These calculated values have been blurred a little, so none is exact.

Applied to copper hopping between interstitial positions in orthorhombic disilicon dinitride oxide (No. 36, q=0, unpaired electrons: 1), approximate r2SCAN gives the upper limit of the migration energy within the (1 0 0) plane as about 3.30 eV.
The Em (3D, upper bound) for Ti migration by the interstitial mechanism in GaN (P63mc, wurtzite, charge +3, unpaired electrons: 1), according to approximate r2SCAN, is 2.00 eV.
Approximate r2SCAN | gold hopping between interstitial positions in ordered ferroelectric hafnium zirconate (No. 7, q=-1) (remark: In r2SCAN a form with the displaced host atom further from the guest, or the host further rearranged, lies up to 0.1 eV below the lowest compact form) | Em (3D, upper bound) | 2.63 eV
Approximate r2SCAN predicts the Em (3D, upper bound) for germanium hopping between interstitial positions in wurtzite beryllium monoxide (No. 186, q=0) to be 1.38 eV.
For chlorine hopping between interstitial positions in rutile germanium(IV) oxide (No. 136, q=+1), the Em (3D, upper bound) at the approximate r2SCAN level of theory is 1.4 eV.
In this work, the Em (3D, upper bound) for arsenic hopping between interstitial positions in wurtzite gallium mononitride (No. 186, q=-1) (remark: In r2SCAN a form with the displaced host atom further from the guest, or the host further rearranged, lies up to 0.3 eV below the lowest compact form) at the approximate r2SCAN level is 2.5 eV.
According to approximate r2SCAN, the Em (3D, upper bound) for F migration by the interstitial mechanism in GeO2 (P42/mnm, rutile, charge -1) equals about 0.98 eV.
Density functional theory with approximate r2SCAN puts the Em (3D, upper bound) for nickel hopping between interstitial positions in β-gallium sesquioxide (No. 12, q=+2, unpaired electrons: 2) at 1.1 eV.
[approximate r2SCAN] The Em (3D, upper bound) for vanadium hopping between interstitial positions in wurtzite zinc monoxide (No. 186, q=+2, unpaired electrons: 3) (remark: In r2SCAN a form with the displaced host atom further from the guest, or the host further rearranged, lies up to 0.2 eV below the lowest compact form; At the lowest form or the saddle a carrier is only weakly bound, and spreads over much of the supercell) is about 0.9 eV.
Checked the approximate r2SCAN Em (3D, upper bound) for cobalt hopping between interstitial positions in wurtzite aluminium nitride (No. 186, q=+1, unpaired electrons: 2) and got 2.4 eV.
With approximate r2SCAN, the upper limit of the migration energy within the (1 0 0) plane for Sn migration by the interstitial mechanism in Al2O3 (C2/m, θ-phase, charge +4) (remark: r2SCAN's barrier changed by +0.51 eV from the smaller supercell to the larger, so it may not be converged in the cell's size; In r2SCAN a form with the displaced host atom further from the guest, or the host further rearranged, lies up to 0.4 eV below the lowest compact form; The r2SCAN search in 100 sites also met a path whose top is at only about 1.6 eV) is 2.46 eV.
